Machine-learning estimates, not calculations

hexagonal ZrNi$_3$(10$\bar{1}$0) on top of W(110) (Pm$\bar{3}$n); ML-estimated r2SCAN+rVV10; ideal work of separation: 5.21 J/m²